Estimates for ideal, clean interfaces

Q: What does ML-estimated r2SCAN+rVV10 give for VNi₃(112) on Na₂HgO₂(110) (remark: this method failed a lab check: work of separation)?
A: The interfacial work of separation is 2.85 J/m².

Q: What does ML-estimated r2SCAN+rVV10 give for Cr₅B₃(001) on RbLaO₂(10-14) (remark: this method failed a lab check: work of separation)?
A: The interfacial work of separation is 1.2 J/m².